ML estimates for real and hypothetical materials

Q: What does ML-r²SCAN shifted to the HSE06 gap give for Rb2WO3(TeO3) (Cmce)?
A: The refractive index in the long-wavelength limit is 1.9.

Q: What does ML-r²SCAN+rVV10 shifted to the HSE06 gap give for C₆H₅BrN₂O₂ (#33)?
A: The refractive index in the long-wavelength limit is 1.9.

Task: estimate the ML-r²SCAN+rVV10 shifted to the HSE06 gap result for Lu2CAt2 (P-3m1).
Answer: refractive index in the long-wavelength limit 3.0

Task: estimate the ML-r²SCAN+rVV10 shifted to the HSE06 gap result for CdTl₄Cl₂Br₂ (#12).
Answer: refractive index in the long-wavelength limit 2.4

Task: estimate the ML-r²SCAN+U shifted to the HSE06 gap result for RaCoO₃ (#194).
Answer: refractive index in the long-wavelength limit 2.3

Q: What does ML-r²SCAN shifted to the HSE06 gap + spin-orbit coupling give for Y₃SbTe₆ (#11)?
A: The refractive index in the long-wavelength limit is 3.6.

Q: What does ML-r²SCAN+rVV10 shifted to the HSE06 gap give for K2CaCe2Se10 (P4/nbm)?
A: The refractive index in the long-wavelength limit is 2.6.

Q: What does ML-r²SCAN shifted to the HSE06 gap + spin-orbit coupling give for Sr₂AcInS₅ (#36)?
A: The refractive index in the long-wavelength limit is 2.3.

Q: What does ML-r²SCAN+rVV10 shifted to the HSE06 gap give for UO₂Cl (#63)?
A: The refractive index in the long-wavelength limit is 2.0.

Task: estimate the ML-r²SCAN+rVV10 shifted to the HSE06 gap result for C₂H₆MnO₆P₂ (#2).
Answer: refractive index in the long-wavelength limit 1.6

Q: What does ML-r²SCAN+rVV10 shifted to the HSE06 gap give for Na₃SiSb₃Te₃Se₆ (#14)?
A: The refractive index in the long-wavelength limit is 3.1.

Q: What does ML-r²SCAN+rVV10 shifted to the HSE06 gap give for BaMgSiS₄ (#11)?
A: The refractive index in the long-wavelength limit is 2.2.